## Fe1 La8 Ni2 (C2/m, no. 12)
ML-r2SCAN results
plasma frequency: 2.07 eV

## Zr3Au on AlGaSb2(110)
ML-r2SCAN with HSE06 band edges results
remark: this method failed a lab check
electron barrier height: 0.34 eV